# Neural-network predictions for real and hypothetical materials (not first-principles results)

ML-HSE06 with spin–orbit coupling run on Zn0.75Cd0.25S0.5Te0.5/In0.8125Ga0.1875As0.3125P0.6875 interface on a (001) InP substrate (remark: this method failed a lab check) finished: CBO (In0.8125Ga0.1875As0.3125P0.6875 − Zn0.75Cd0.25S0.5Te0.5) = -0.58 eV
ML-r²SCAN with HSE06 band edges run on Ag4CdSi2S7 (Cc), F on S's site, in the growth that favours it most (remark: further charges may be stable) finished: defect formation energy with E_F halfway between the VBM and CBM = 1.01 eV
ML-HSE06 with spin–orbit coupling run on GaAs0.125P0.875/ZnS on GaP(110) (remark: this method failed a lab check) finished: VBO (GaAs0.125P0.875 − ZnS) = 1.21 eV
ML-DFT-r2SCAN run on Y3Al5O12 (Ia-3d, No. 230) finished: CBM effective mass = 1.04 m0
ML-DFT-r2SCAN run on MgCu2O4 (I41/a, No. 88), pair of Mg_Cu and Cu_Mg antisite defects, charge: 0 finished: total energy change on exchanging the positions of two nearby atoms = 2.47 eV
ML-r²SCAN+rVV10 run on monolayer MoSi2N4 on Sn(100) finished: unrelaxed work of adhesion = 0.32 J/m²
ML-r²SCAN+rVV10 run on Sr3La2UP6 (C2/m, No. 12) finished: m_h* = 1.39 m0
ML-r²SCAN with HSE06 band edges run on Nb3Au2 on CdTe(110) (remark: this method failed a lab check) finished: n-type barrier height = 0.12 eV